{"formula": "Zn(0001)/SiO2(001) (α-cristobalite type)", "xc": "ML-r2SCAN+rVV10", "remark": "this method failed a lab check", "reversible work per unit area to separate the interface into two free surfaces [J m-2]": 0.98}
{"formula": "LiAgSb(310) surface", "sg": "F-43m", "xc": "ML-RPBE", "sulfur adsorption energy calculated with the RPBE functional [eV]": -0.57}
{"formula": "Na6Ti2O7", "sg": "P2/c", "xc": "ML-r²SCAN", "remark": "without LO-TO splitting", "top zone-centre optical mode [cm⁻¹]": 831}
{"formula": "FeReSi2Ni8", "sg": "C2/c", "xc": "ML-r²SCAN", "plasma frequency [eV]": 2.54}
{"formula": "amorphous Si51Sr27Mg13La9 oxide", "xc": "an ML model of a learned potential", "density (d) [g/cm³]": 3.50}
{"formula": "HfTi6B3C2N", "sg": "P1", "case": "(2-15) surface", "xc": "ML-r²SCAN", "Cl adsorption energy (r2SCAN) [eV]": -2.89}
{"formula": "non-crystalline Ge–Si–As–Se (51 at.% Ge, 9 at.% Si, 7 at.% As and 33 at.% Se)", "xc": "an ML model of a learned potential", "density (d) [g/cm³]": 4.51}
{"formula": "La8RuNi7F31N(011) surface", "sg": "P1", "xc": "ML-r²SCAN", "E_surf [J m-2]": 0.65}